{"compound": "MnCo5NiSb2As4Pt", "space_group": "P63mc", "method": "ML-r²SCAN", "hydrostatic bulk modulus [GPa]": 138}
{"compound": "amorphous gallium-germanium-silicon-phosphorus (50 at.% Ga, 33 at.% Ge, 14 at.% Si and 3 at.% P)", "method": "ML-r²SCAN+rVV10", "remark": "a learned potential made the glass", "mean coordination": 5.2}
{"compound": "Rb3NbCl8", "space_group": "P63mc", "method": "ML-r²SCAN+rVV10", "density [g/cm³]": 3.07}
{"compound": "Na2Mg4NpAl6Se4S12", "space_group": "P1", "method": "ML-r²SCAN shifted to the HSE06 gap", "birefringence at 589 nm": 0.049}
{"compound": "Gd4Ge3PtO14", "space_group": "P213", "method": "ML-r²SCAN", "mean phonon frequency [cm-1]": 364}
{"compound": "Sr2Pd3Au4", "space_group": "Fmmm", "method": "ML-r²SCAN", "cohesive energy [eV/atom]": 3.93}
{"compound": "BaLuSi4N7", "space_group": "P-1", "method": "ML-r²SCAN + spin-orbit coupling", "r2SCAN gap with the coupling [eV]": 3.66}
{"compound": "Ag2RuGeS4", "space_group": "I-42m", "system": "at 300 kelvin", "method": "ML-r²SCAN", "heat capacity weighted anharmonic linewidth percent of frequency": 4.46}
{"compound": "KGaS3", "space_group": "P21/c", "method": "ML-r²SCAN+rVV10", "zero point energy [meV/atom]": 37.4}
{"compound": "VGeAsO6", "space_group": "Pc", "method": "ML-r²SCAN", "distance to the next valence band of its spin [eV]": 0.023}
{"compound": "Cu2KGeOS3", "space_group": "P1", "system": "neutral missing Cu atom (VCu)", "method": "ML-r²SCAN", "change of the net moment by a vacancy [μB]": 0.024}
{"compound": "CaLaGaHfO6", "space_group": "Pc", "method": "ML-r²SCAN", "hole mass (along c) [m_e]": 2.93}
{"compound": "W2Ir9Pt", "space_group": "P4/mmm", "method": "ML-r²SCAN", "daylight through a 10 nm film [%]": 8.58}
{"compound": "RhGaPb", "space_group": "F-43m", "method": "ML-r²SCAN", "longitudinal sound speed [km/s]": 3.63}
{"compound": "RbBiGeS4", "space_group": "P21/c", "system": "(10-2) surface", "method": "ML-r²SCAN+rVV10", "tensile surface stress averaged over directions [N/m]": 0.08}
{"compound": "Ba2NiRhO6", "space_group": "C2/m", "method": "ML-r²SCAN+U", "largest spin moment within a sphere [μB]": 1.64}